Properties predicted by machine learning for real and hypothetical materials (not first-principles results):

## La2SbS (R-3m)
ML-r2SCAN+rVV10 results
absorption cross section per unit volume of a small sphere in water from 400 to 700 nm: 12.5 μm²/μm³

## Ag-Au-Al compound Ag5Au4Al (P-1)
ML-r2SCAN meta-GGA results
absorption cross section per unit volume of a small sphere in water from 400 to 700 nm: 30.1 μm²/μm³